Estimates for ideal, clean interfaces

| Compound | Theory | Remark | Interfacial work of separation [J/m2] |
|---|---|---|---|
| SrNb₄O₆(001)/PaAs(100) stack | estimated r2SCAN+rVV10 | - | 2.15 |
| Pt(100)/La₂O₂Se(0001) stack | estimated r2SCAN+rVV10 | this method failed a lab check: work of separation | 1.67 |
| Ag₃Sn(100)/YZn(111) stack | estimated r2SCAN+rVV10 | - | 2.16 |
| Os(101̄0)/AgInS₂(110) stack | estimated r2SCAN+rVV10 | this method failed a lab check: work of separation | 2.4 |
| CoPt(001)/HoHg(100) stack | estimated r2SCAN+rVV10 | - | 4.26 |
| Pd₇Se₄(110)/Pa(101) stack | estimated r2SCAN+rVV10 | - | 4.13 |
| P63/mmc Hf(10-11) on Pnma TlAgTe(101) | estimated r2SCAN+rVV10 | this method failed a lab check: work of separation | 2.1 |
| Ru(101̄1)/As₂Te₃(100) stack | estimated r2SCAN+rVV10 | this method failed a lab check: work of separation | 2.97 |
| BP(110)/Ar(111) stack | estimated r2SCAN+rVV10 | - | 0.15 |
| LiZn(110)/PrN(100) stack | estimated r2SCAN+rVV10 | this method failed a lab check: work of separation | 1.08 |
| MoSe₂(0001)/FeGa₃(111) stack | estimated r2SCAN+rVV10 | - | 0.69 |
| ZnAs₂(100)/NdAlO₃(101̄4) stack | estimated r2SCAN+rVV10 | - | 0.61 |
| PtP₂(110)/CaZrO₃(001) stack | estimated r2SCAN+rVV10 | - | 1.38 |
| NbAs(103)/RbErO₂(101̄4) stack | estimated r2SCAN+rVV10 | this method failed a lab check: work of separation | 0.91 |
| Cr(100)/NbTe₄(100) stack | estimated r2SCAN+rVV10 | - | 1.84 |
| P63/mmc Ru(10-10) on R-3m KErTe2(10-14) | estimated r2SCAN+rVV10 | this method failed a lab check: work of separation | 1.86 |
| ZrN(100)/Nb₃Al₂C(100) stack | estimated r2SCAN+rVV10 | - | 3.22 |
| Sc₅Ge₃(0001)/LaNi₂(111) stack | estimated r2SCAN+rVV10 | - | 2.54 |
| CoGa₃(111)/cubic CdSe(111)A stack | estimated r2SCAN+rVV10 | this method failed a lab check: work of separation | 1.17 |
| MoN(101̄0)/Ni₃Se₂(112̄0) stack | estimated r2SCAN+rVV10 | - | 3.24 |
| Co₂FeSi(100)/ZrW₂(111) stack | estimated r2SCAN+rVV10 | - | 5.58 |
| Pm-3m Ti3AlC(100) on Pa-3 PdAs2(110) | estimated r2SCAN+rVV10 | - | 2.77 |
| Ba₂CaWO₆(112)/CrSBr(001) stack | estimated r2SCAN+rVV10 | - | 0.39 |
| Ti₆Ge₅(010)/K(100) stack | estimated r2SCAN+rVV10 | - | 1 |